Estimates from a network trained on simulations for known or invented materials.

Q: What does ML-r²SCAN+rVV10 with HSE06 band edges give for P4̄m2 InGaSb₂ (100) [zincblende (110)] on a C2/c lanthanum niobate (010) substrate?
A: The valence offset (film less substrate) is 3.90 eV.

Q: What does ML-r²SCAN+rVV10 with HSE06 band edges give for P4₂/mnm magnesium fluoride (110) on an Immm Na₂PtO₂ (011) substrate?
A: The valence offset (film less substrate) is -6.42 eV.

Q: What does ML-r²SCAN+rVV10 with HSE06 band edges give for R3̄c gallium borate (101̄1) on a Pm3̄m barium zirconate (100) substrate?
A: The valence offset (film less substrate) is -1.55 eV.

Q: What does ML-r²SCAN+rVV10 with HSE06 band edges give for I4₁/amd indium sulfide (001) on a Cmc2₁ barium zinc fluoride (010) substrate, fit 2?
A: The valence offset (film less substrate) is 3.27 eV.

Task: estimate the ML-r²SCAN+rVV10 with HSE06 band edges result for Imma silicon triboride (110) on a P2₁2₁2₁ barium germanate (001) substrate.
Answer: valence offset (film less substrate) 3.74 eV

Task: estimate the ML-r²SCAN+rVV10 with HSE06 band edges result for P6₃/mmc tungsten diselenide (0001) on a R3̄ MgPSe₃ (0001) substrate.
Answer: valence offset (film less substrate) 1.57 eV

Task: estimate the ML-r²SCAN+rVV10 with HSE06 band edges result for Pnma antimony trisulfide (100) on a Fm3̄m strontium sulfide (100) substrate.
Answer: valence offset (film less substrate) -0.05 eV

Task: estimate the ML-r²SCAN+rVV10 with HSE06 band edges result for R3̄m sodium bifluoride (112̄0) on a R3̄m barium orthovanadate (0001) substrate.
Answer: valence offset (film less substrate) -3.34 eV